Neural-network predictions (not simulated directly).

[ML-r2SCAN+rVV10] Fd-3m NdPt2(100) on R-3m CaCN2(01-12) (remark: this method failed a lab check): work of separation (WoS) = 1.0 J/m^2
[ML-r2SCAN+rVV10] HfB2(10-11) grown on GaAs(110) (remark: this method failed a lab check): work of separation (WoS) = 1.7 J/m^2
[ML-r2SCAN+rVV10] Si2CN4(100) grown on ZnAl2O4(110) (remark: this method failed a lab check): work of separation (WoS) = 2.0 J/m^2
[ML-r2SCAN+rVV10] NaBr(100) grown on Hf3Si2(100), coincidence cell 2 (remark: this method failed a lab check): work of separation (WoS) = 0.8 J/m^2
[ML-r2SCAN+rVV10] MoC(10-11) grown on AlInP2(100) [zincblende (110)] (remark: this method failed a lab check): work of separation (WoS) = 2.3 J/m^2
[ML-r2SCAN+rVV10] CuSe2(010) grown on AuGaS(110) [Cmcm], coincidence cell 2 (remark: this method failed a lab check): work of separation (WoS) = 0.6 J/m^2
[ML-r2SCAN+rVV10] SrS(100) grown on BaTe(100) (remark: this method failed a lab check): work of separation (WoS) = 0.5 J/m^2
[ML-r2SCAN+rVV10] LaN(100) grown on TaRuSb(110) (remark: this method failed a lab check): work of separation (WoS) = 1.9 J/m^2
[ML-r2SCAN+rVV10] δ-NbN(100) grown on CaMoO4(001) (remark: this method failed a lab check): work of separation (WoS) = 1.3 J/m^2
[ML-r2SCAN+rVV10] Cu2CdSnS4(103) grown on ZnO(11-20) (remark: this method failed a lab check): work of separation (WoS) = 0.9 J/m^2
[ML-r2SCAN+rVV10] ZrSi2(010) grown on ZnPtF6(01-12) (remark: this method failed a lab check): work of separation (WoS) = 3.8 J/m^2
[ML-r2SCAN+rVV10] SrMg2Sb2(10-11) grown on GaAs(111)B (remark: this method failed a lab check): work of separation (WoS) = 0.9 J/m^2